Estimated by a model fitted to DFT

4H-SiC, complex of magnesium in place of one silicon atom and silicon at a carbon site
functional: estimated HSE06
binding energy (attraction positive) for Mg_Si(+1) + Si_C(+1) + 3 h⁺ → Mg_Si–Si_C(+5): 3.01 eV

rutile SnO2, single Lu atom replacing Sn and In substituting for Sn side by side
functional: ML-estimated HSE06
binding energy at E_F = the conduction band's bottom: -0.39 eV

polar orthorhombic HfO2 (space group Pca21), Si on Hf's site next to interstitial K
functional: ML-HSE06
binding energy (positive if they attract) (Si_Hf(0) + K_i(+1) → Si_Hf–K_i(+1)): 0.92 eV

2H-WS2, nearest-neighbor pair of interstitial Mn and Zn in place of one W atom
functional: surrogate HSE06
binding energy for E_F pinned at mid-gap: 2.66 eV

cubic BN, complex of Ga at a B site and a Cr_i interstitial
functional: ML-estimated HSE06
binding energy for E_F pinned at the valence band's top: 0.3 eV

β-Ga2O3, Hf_Ga-Cl_i complex
functional: surrogate HSE06
binding energy of the complex formed via Hf_Ga(+1) + Cl_i(0) → Hf_Ga–Cl_i(+1): 0.25 eV

diamond, single Ca atom replacing C next to the Si_C substitutional defect
functional: ML-HSE06
binding energy of the neutral pair: 2.06 eV

β-Si3N4, C on N's site next to Ta on Si's site
functional: estimated HSE06
energy lowering upon pairing, C_N(-1) + Ta_Si(-1) → C_N–Ta_Si(-2): -0.55 eV

diamond-cubic germanium (space group Fd-3m, no. 227), substitutional Ga paired with substitutional vanadium
functional: ML-estimated HSE06 hybrid DFT
pairing energy for Ga_Ge (q = -1) + vanadium_Ge (q = +1) -> (Ga_Ge–vanadium_Ge) (q = 0) (energy cost of separating the pair): 0.5 eV

bixbyite In2O3, first-neighbour pair formed by substitutional Ca on the In site and the Ca_In substitutional defect
functional: estimated HSE06
complex binding energy, Ca_In(-1) + Ca_In(0) → Ca_In–Ca_In(-1): 0.33 eV

monoclinic ZrO2 (space group P21/c), complex of Lu on the Zr sublattice and one C atom in place of a host Zr atom at nearest-neighbour separation
functional: surrogate HSE06
binding energy (positive if they attract) (Fermi level at mid-gap): 0.45 eV

cuprite (Cu2O), chlorine atom occupying an oxygen site paired with a F_O substitution
functional: ML-estimated HSE06
neutral complex dissociation energy: 0.98 eV

hexagonal La2O3, nearest-neighbour configuration of Ag on the La sublattice and H at an interstitial site
functional: ML-estimated HSE06
defect-pair binding energy for Ag_La(-1) + H_i(+1) → Ag_La–H_i(0): 0.74 eV

wurtzite GaN (space group P63mc), F_N-O_i pair
functional: surrogate HSE06
binding energy of the complex formed via F_N(+2) + O_i(0) → F_N–O_i(+2): 0.68 eV

low quartz (SiO2), interstitial Li and one Sr atom in place of a host Si atom on neighbouring sites
functional: estimated HSE06
equilibrium binding energy at the conduction band's bottom: 0.83 eV

cubic GaAs, single Ta atom replacing Ga immediately neighbouring the H_i defect
functional: estimated HSE06
pair binding energy for a Fermi level at mid-gap: 0.77 eV

α-Al2O3, nearest-neighbor pair of Ta at an Al site and C replacing an O atom
functional: ML-HSE06
energy lowering upon pairing, C_O(0) + Ta_Al(+2) → C_O–Ta_Al(+2): 0.76 eV

zinc-blende InP (space group F-43m), As at a site normally held by In with B occupying one In site as its nearest neighbour
functional: ML-estimated HSE06
association energy for As_In(+1) + B_In(0) → As_In–B_In(+1): 0.08 eV

InGaZnO4 (space group P2/m), Sr in place of one Ga atom beside a Be atom occupying a Ga site, an ordered alloy
functional: ML-HSE06
equilibrium binding energy at mid-gap: -0.01 eV

bixbyite Sc2O3, substitutional Li on the Sc sublattice beside a F_O substitution
functional: ML-predicted HSE06
complex binding energy with E_F at the conduction band's bottom: 0.29 eV

tetragonal GeO2, Ca on Ge's site next to Sr on Ge's site
functional: ML-predicted HSE06
binding energy (positive if they attract) (Ca_Ge(-1) + Sr_Ge(0) → Ca_Ge–Sr_Ge(-1)): 1.48 eV

wurtzite ZnO, nearest-neighbour configuration of substitutional Ti on the Zn site and Be substituting for Zn
functional: ML-estimated HSE06
binding energy for all-neutral constituents: 0.08 eV

CuAu-type InGaAs2, nearest-neighbour pair of interstitial Li and a vacant As site, an ordered alloy
functional: ML-predicted HSE06
charge-neutral pair binding energy: 0.33 eV

rhombohedral perovskite LaAlO3, substitutional Ti on the Al sublattice beside substitutional La on the Al sublattice
functional: ML-estimated HSE06
energy released by the reaction La_Al(0) + Ti_Al(+1) → La_Al–Ti_Al(+1): 0.12 eV